MgSO3·5H2O in P-1, triclinic, substitutional La on the H site (La_H), growth conditions most conducive to defect formation by ML-r2SCAN with HSE06 band edges (remark: further charges may be stable) -> formation energy with the Fermi level at midgap 4.18 eV
Ba2GeTe2S2 in P2_1/m, monoclinic, Ge vacancy defect (v_Ge), growth conditions most conducive to defect formation by ML-r2SCAN+rVV10 with HSE06 band edges (remark: further charges may be stable) -> formation energy with the Fermi level at midgap 1.85 eV